## ZrSnTe3 (space group R3m)
ML-r²SCAN+rVV10 results
shear modulus: 16.5 GPa

## Si0.72Al0.28O1.544N0.211 glass
ML-r²SCAN+rVV10 results
remark: a learned potential made the glass
formation energy per atom: -2.74 eV atom⁻¹